Surrogate-model predictions

Within ML-r2SCAN+rVV10, CuTe(001) [Pmmn] deposited on CrB4(101) [Pnnm] is found to have a work of separation W_sep of 0.75 J m-2.